Within an ML model of a dielectric-dependent hybrid + SOC, SrHfO3/LaAlxSc1−xO3 (x = 0.5) on LaScO3(001) (remark: this method failed a lab check) is found to have a conduction band offset of LaAl0.5Sc0.5O3 with respect to SrHfO3 of 0.3 eV.
Within an ML model of a dielectric-dependent hybrid + SOC, β-AlInxGa1−xO3 (x = 0.25)/β-Al1.5In0.25Ga0.25O3 on β-AlGaO3(010) (remark: this method failed a lab check) is found to have a conduction band offset of β-Al1.5In0.25Ga0.25O3 with respect to β-AlIn0.25Ga0.75O3 of 0.4 eV.
Within an ML model of a dielectric-dependent hybrid + SOC, SrHfxTi1−xO3 (x = 0.25)/BaxCa1−xTiO3 (x = 0.5) on NaTa0.25Nb0.75O3(001) (remark: this method failed a lab check) is found to have a conduction band offset of Ba0.5Ca0.5TiO3 with respect to SrHf0.25Ti0.75O3 of -0.1 eV.
Within an ML model of a dielectric-dependent hybrid + SOC, β-Al0.25In0.25Ga1.5O3/β-(AlxIn1−x)2O3 (x = 0.75) on β-InScO3(010) (remark: this method failed a lab check) is found to have a conduction band offset of β-Al1.5In0.5O3 with respect to β-Al0.25In0.25Ga1.5O3 of 0.8 eV.
KSbO3/SrHfxSn1−xO3 (x = 0.75) on YInO3(001) was studied in an ML model of a dielectric-dependent hybrid + SOC (remark: this method failed a lab check), where its conduction band offset of SrHf0.75Sn0.25O3 with respect to KSbO3 equals 3.9 eV.
Within an ML model of a dielectric-dependent hybrid + SOC, KNbxSb1−xO3 (x = 0.75)/PbTiO3 on KTaO3(001) (remark: this method failed a lab check) is found to have a conduction band offset of PbTiO3 with respect to KNb0.75Sb0.25O3 of 0.4 eV.
Within an ML model of a dielectric-dependent hybrid + SOC, β-Al0.25Ga1.75O3/β-Al0.75In0.5Ga0.75O3 on β-In0.5Ga1.5O3(010) (remark: this method failed a lab check) is found to have a conduction band offset of β-Al0.75In0.5Ga0.75O3 with respect to β-Al0.25Ga1.75O3 of -0.1 eV.
Within an ML model of a dielectric-dependent hybrid + SOC, PbTiO3/LaScO3 on SrSnO3(001) (remark: this method failed a lab check) is found to have a conduction band offset of LaScO3 with respect to PbTiO3 of 2.8 eV.